Properties predicted by machine learning for possibly hypothetical materials.

ML-r2SCAN+rVV10 with HSE06 band edges predicts that a missing I atom (V_I) in LaI₂Br (Cmcm, no. 63) (at the allowed chemical potentials that minimize its formation energy) (remark: further charges may be stable) has a formation energy with the Fermi level at midgap of 0.28 eV.

ML-r2SCAN with HSE06 band edges predicts that At at the O position (At_O) in melilite-type ZnBa₂Ge₂O₇ (at the allowed chemical potentials that minimize its formation energy) (remark: further charges may be stable) has a formation energy with the Fermi level at midgap of 1.88 eV.

ML-r2SCAN with HSE06 band edges predicts that F on O's site in RbScTiO4 (Pna21) (in the growth that favours it most) (remark: further charges may be stable) has a formation energy with the Fermi level at midgap of -0.53 eV.

ML-r2SCAN with HSE06 band edges gives interstitial S (Sᵢ) in ScY₇S₁₂ (P1̄, no. 2) (at the allowed chemical potentials that minimize its formation energy) (remark: further charges may be stable) a formation energy with the Fermi level at midgap of 0.87 eV.

ML-r2SCAN with HSE06 band edges predicts that a Li interstitial defect (Liᵢ) in MgCa₄O₅ (I4/m, no. 87) (at the allowed chemical potentials that minimize its formation energy) (remark: further charges may be stable) has a formation energy with the Fermi level at midgap of 0.53 eV.

ML-r2SCAN with HSE06 band edges predicts that a H interstitial defect (Hᵢ) in ruthenium monosilicide (P2₁3, no. 198) (at the allowed chemical potentials that minimize its formation energy) (remark: further charges may be stable) has a formation energy with the Fermi level at midgap of 1.54 eV.

ML-r2SCAN with HSE06 band edges gives Mg at the Y position (Mg_Y) in Ba₂YC₂O₆F₃ (Pbcn, no. 60) (at the allowed chemical potentials that minimize its formation energy) (remark: further charges may be stable) a formation energy with the Fermi level at midgap of -0.14 eV.

ML-r2SCAN with HSE06 band edges gives Ho at the Cd position (Ho_Cd) in tricadmium silicate (P4/nmm, no. 129) (at the allowed chemical potentials that minimize its formation energy) (remark: further charges may be stable) a formation energy with the Fermi level at midgap of -1.01 eV.

ML-r2SCAN with HSE06 band edges predicts that Re on Mo's site in Zn2MoO4 (C2/c) (in the growth that favours it most) (remark: further charges may be stable) has a formation energy with the Fermi level at midgap of 1.92 eV.

ML-r2SCAN with HSE06 band edges predicts that Si at the Al position (Si_Al) in aluminum nitride (Fm3̄m, no. 225) (at the allowed chemical potentials that minimize its formation energy) (remark: further charges may be stable) has a formation energy with the Fermi level at midgap of 2.13 eV.

ML-r2SCAN with HSE06 band edges gives N at the O position (N_O) in TaRhSr₄O₈ (Cmmm, no. 65) (at the allowed chemical potentials that minimize its formation energy) (remark: further charges may be stable) a formation energy with the Fermi level at midgap of 2.29 eV.

an ML model of the study of a defect (r2SCAN, against HSE06's band edges) predicts that a Br interstitial defect (Brᵢ) in ZnBa₂O₃ (C2/c, no. 15) (remark: further charges may be stable) has a defect formation energy E_f (EF at midgap, most favorable chemical potentials) of 3.61 eV.

ML-r2SCAN with HSE06 band edges predicts that a Cl interstitial defect (Clᵢ) in HgMgNa₄F₈ (F4̄3m, no. 216) (at the allowed chemical potentials that minimize its formation energy) (remark: further charges may be stable) has a formation energy with the Fermi level at midgap of 2.82 eV.

ML-r2SCAN with HSE06 band edges predicts that F at the O position (F_O) in calcia (Fm3̄m, no. 225) (at the allowed chemical potentials that minimize its formation energy) (remark: further charges may be stable) has a formation energy with the Fermi level at midgap of -1.19 eV.

an ML model of the study of a defect (r2SCAN, against HSE06's band edges) predicts that Mg at the Ba position (Mg_Ba) in barium indium niobate (Fm3̄m, no. 225) (remark: further charges may be stable) has a defect formation energy E_f (EF at midgap, most favorable chemical potentials) of 2.07 eV.

ML-r2SCAN with HSE06 band edges gives a missing Sr atom (V_Sr) in ordered Sr₀.₅Ba₁.₅Ge (Pmc2₁, no. 26) (at the allowed chemical potentials that minimize its formation energy) (remark: further charges may be stable) a formation energy with the Fermi level at midgap of 1.38 eV.

ML-r2SCAN+rVV10 with HSE06 band edges gives Sb at the Si position (Sb_Si) in Si₂S₃ (Pnma, no. 62) (at the allowed chemical potentials that minimize its formation energy) (remark: further charges may be stable) a formation energy with the Fermi level at midgap of 0.99 eV.

ML-r2SCAN+rVV10 with HSE06 band edges gives S vacancy in BaMgS2 (Pnma) (in the growth that favours it most) (remark: further charges may be stable) a formation energy with the Fermi level at midgap of -0.18 eV.

ML-r2SCAN+rVV10 with HSE06 band edges gives C at the Sb position (C_Sb) in potassium cesium antimonide (Fm3̄m, no. 225) (at the allowed chemical potentials that minimize its formation energy) (remark: further charges may be stable) a formation energy with the Fermi level at midgap of 3.84 eV.

ML-r2SCAN with HSE06 band edges predicts that interstitial Ba (Baᵢ) in Ta₃₂CaBa₇O₈₈ (P312, no. 149) (at the allowed chemical potentials that minimize its formation energy) (remark: further charges may be stable) has a formation energy with the Fermi level at midgap of -1.42 eV.

an ML model of the study of a defect (r2SCAN+rVV10, against HSE06's band edges) predicts that Ba on Ag's site in SrAg2Se2 (I4/mmm) (remark: further charges may be stable) has a defect formation energy E_f (EF at midgap, most favorable chemical potentials) of 2.03 eV.

an ML model of the study of a defect (r2SCAN+rVV10, against HSE06's band edges) predicts that a H interstitial defect (Hᵢ) in Mo₃K₂Te₄ (Pm3̄m, no. 221) (remark: further charges may be stable) has a defect formation energy E_f (EF at midgap, most favorable chemical potentials) of 1.29 eV.

ML-r2SCAN with HSE06 band edges gives a Cu interstitial defect (Cuᵢ) in beryllium carbide (P2/c, no. 13) (at the allowed chemical potentials that minimize its formation energy) (remark: further charges may be stable) a formation energy with the Fermi level at midgap of 5.36 eV.

an ML model of the study of a defect (r2SCAN, against HSE06's band edges, with one trapped carrier's self-interaction removed) gives Na on Ca's site in CaSnO3 (Pnma) (remark: further charges may be stable) a defect formation energy E_f (EF at midgap, most favorable chemical potentials) of 0.74 eV.

ML-r2SCAN with HSE06 band edges predicts that Hf at the Ca position (Hf_Ca) in BeCaO₂ (P3₁21, no. 152) (at the allowed chemical potentials that minimize its formation energy) (remark: further charges may be stable) has a formation energy with the Fermi level at midgap of -0.43 eV.

an ML model of the study of a defect (r2SCAN+rVV10, against HSE06's band edges) gives a C interstitial defect (Cᵢ) in CdCu₂GeTe₂Se₂ (C2, no. 5) (remark: further charges may be stable) a defect formation energy E_f (EF at midgap, most favorable chemical potentials) of 4.03 eV.

ML-r2SCAN with HSE06 band edges predicts that N on O's site in ZnGeSiO5 (Pcca) (in the growth that favours it most) (remark: further charges may be stable) has a formation energy with the Fermi level at midgap of 2.69 eV.

ML-r2SCAN with HSE06 band edges predicts that Ru at the Si position (Ru_Si) in ZnSi₇N₁₀ (Pc, no. 7) (at the allowed chemical potentials that minimize its formation energy) (remark: further charges may be stable) has a formation energy with the Fermi level at midgap of 4.19 eV.

ML-r2SCAN with HSE06 band edges predicts that an As-on-S antisite (As_S) in CuAsS₂ (I4̄2d, no. 122) (at the allowed chemical potentials that minimize its formation energy) (remark: further charges may be stable) has a formation energy with the Fermi level at midgap of 0.75 eV.

ML-r2SCAN with HSE06 band edges gives Si at the Al position (Si_Al) in monocalcium aluminate-II (at the allowed chemical potentials that minimize its formation energy) (remark: further charges may be stable) a formation energy with the Fermi level at midgap of -0.90 eV.

an ML model of the study of a defect (r2SCAN+rVV10, against HSE06's band edges) predicts that interstitial S (Sᵢ) in SnMgTl₂S₄ (I4̄2m, no. 121) (remark: further charges may be stable) has a defect formation energy E_f (EF at midgap, most favorable chemical potentials) of 1.08 eV.

ML-r2SCAN with HSE06 band edges gives Li at the Mg position (Li_Mg) in magnesium metasilicate (C2/c, no. 15) (at the allowed chemical potentials that minimize its formation energy) (remark: further charges may be stable) a formation energy with the Fermi level at midgap of -0.07 eV.